# Neural-network predictions for known or invented materials

Ba<sub>8</sub>CaHf<sub>2</sub>O<sub>13</sub> (space group #15), temp. 300 K by ML-r2SCAN -> isotopically pure lattice thermal conductivity 1.97 W/(m K)
FeHfO6Ta (space group P4_2nm), T = 300 K by ML-r2SCAN+U -> isotopically pure lattice thermal conductivity 6.9 W/(m K)